Furthermore, Rb₂Zn₃S₂F₁₆ exhibits an ML-estimated volume modulus of 26.5 GPa.